Learned estimates of DFT results for known or invented materials

Calculations on the Ba0.6Pd0.4O1.4–4H-SiC interface with ML-r2SCAN with hybrid band edges (remark: a learned potential made the glass; this method failed a lab check) yield an electron tunneling barrier of -0.13 eV.
With ML-r2SCAN with hybrid band edges, we obtain for amorphous Si0.6Ge0.4O2 on 4H-SiC (remark: a learned potential made the glass; this method failed a lab check) an electron tunneling barrier of 1.66 eV.
Calculations on the La0.5Si0.5O1.07N0.46–MoTe2 monolayer interface with ML-r2SCAN with hybrid band edges (remark: a learned potential made the glass; this method failed a lab check) yield an electron tunneling barrier of 2.40 eV.
Calculations on the BeO0.61N0.26–4H-SiC interface with ML-r2SCAN with hybrid band edges (remark: a learned potential made the glass; this method failed a lab check) yield an electron tunneling barrier of 1.76 eV.